Estimated by a model fitted to DFT

* cubic BAs (F-43m), Be on B's site next to Sn on B's site: surrogate HSE06 hybrid DFT binding energy (positive if they attract) (Fermi level at the conduction band's bottom) 0.45 eV
* monoclinic HfO2 (P21/c, #14), F_O-Be_i complex: surrogate HSE06 hybrid DFT binding energy (positive if they attract) (Fermi level at the host's own trapped hole's level) -0.45 eV
* zinc-blende BN, Mg_B-Ti_B complex: surrogate HSE06 hybrid DFT binding energy (positive if they attract) (Fermi level at the valence band's top) 0.54 eV
* HfZrO4 (Pc), Mg on Hf's site next to Ti on Zr's site, an ordered alloy: ML-predicted HSE06 hybrid DFT binding energy (positive if they attract) (Mg_Hf(0) + Ti_Zr(0) → Mg_Hf–Ti_Zr(0)) 0.4 eV
* AlN, Ga_N-H_i complex: estimated HSE06 hybrid DFT binding energy (positive if they attract) (Ga_N(0) + H_i(-1) → Ga_N–H_i(-1)) 1.25 eV
* rhombohedral LaAlO3, Li_Al-Mg_Al complex: ML-predicted HSE06 hybrid DFT binding energy (positive if they attract) (Li_Al(+1) + Mg_Al(-1) → Li_Al–Mg_Al(0)) 0.44 eV
* alpha-Al2O3 (R-3c), Be on Al's site next to K on Al's site: ML-predicted HSE06 hybrid DFT binding energy (positive if they attract) (Be_Al(+1) + K_Al(+1) → Be_Al–K_Al(+2)) 1.77 eV
* β-Si3N4 (P63/m, #176), I_N-N_Si complex: surrogate HSE06 hybrid DFT binding energy (positive if they attract) (I_N(0) + N_Si(-1) → I_N–N_Si(-1)) 5.02 eV
* wurtzite GaN (P63mc), Ta on Ga's site next to interstitial C: ML-predicted HSE06 hybrid DFT binding energy (positive if they attract) (Ta_Ga(+1) + C_i(0) → Ta_Ga–C_i(+1)) 1.52 eV
* zinc-blende SiGe (F-43m), Mn on Si's site next to a vacancy of Ge, an ordered alloy: ML-predicted HSE06 hybrid DFT binding energy (positive if they attract) (Mn_Si(0) + v_Ge(0) → Mn_Si–v_Ge(0)) 1.5 eV
* tungstenite (WS2) (P63/mmc, #194), Nb_W-Ni_i complex: ML-HSE06 hybrid DFT binding energy (positive if they attract) (Fermi level at mid-gap) 0.5 eV
* zinc-blende ZnS (F-43m), As on S's site next to Y on Zn's site: ML-predicted HSE06 hybrid DFT binding energy (positive if they attract) (As_S(+1) + Y_Zn(+1) → As_S–Y_Zn(+2)) -0.14 eV
* beta-Ga2O3, Sn_Ga-Ga_i complex: ML-predicted HSE06 hybrid DFT binding energy (positive if they attract) (Fermi level at the conduction band's bottom) -0.23 eV
* InGaZnO4 (P2/m, #10), Re_Zn-Zn_Ga complex, modeled as an ordered alloy: ML-predicted HSE06 hybrid DFT binding energy (positive if they attract) (Re_Zn(+3) + Zn_Ga(-1) → Re_Zn–Zn_Ga(+2)) 1.07 eV
* InP, Hf_In-Cl_i complex: estimated HSE06 hybrid DFT binding energy (positive if they attract) (Hf_In(+1) + Cl_i(+1) → Hf_In–Cl_i(+2)) -0.01 eV
* CdTe, Mg_Cd-Mn_i complex: ML-estimated HSE06 hybrid DFT binding energy (positive if they attract) (Mg_Cd(0) + Mn_i(+2) → Mg_Cd–Mn_i(+2)) 0.13 eV